These calculated values have been blurred a little, so none is exact

* baddeleyite-type HfO2, W-on-Hf substitution next to a Sr-on-Hf substitution (W_Hf–Sr_Hf): approximate DFT-HSE06 (remark: the host may rearrange around Sr_Hf–W_Hf(+2); the host may rearrange around Sr_Hf(0)) binding energy of the complex for Sr_Hf[0] + W_Hf[+2] ⇌ (Sr_Hf-W_Hf)[+2] (isolated defects minus complex) 0.44 eV